Estimated by a model fitted to DFT

compound  method  remark  work of separation W_sep [J/m^2]
NbB(001) (Cmcm)/MnPd(101) (P4/mmm) stack  ML-r2SCAN+rVV10  -  3.69
Ti(0001)/RuB2(110) interface  ML-r2SCAN+rVV10  this method has passed no lab check, and failed one on pairs that react  5.25
GaGeTe(0001) (R-3m)/LiRhO2(0001) (R-3m) stack  ML-r2SCAN+rVV10  -  0.34
NdHg(110) (Pm-3m)/RuAl(110) (Pm-3m) stack  ML-r2SCAN+rVV10  -  2.94